ML-LDA predicts that a neutral N monovacancy (VN) in mercury scandium titanium nitride (HgSc2Ti2N3) [P63/mmc] (N-rich limit) has a formation energy of 4.3 eV.
ML-r2SCAN predicts that a neutral S monovacancy (VS) in zirconium scandium sulfide (Zr3ScS2) [Cmcm] (S-rich limit) has a formation energy of 4.5 eV.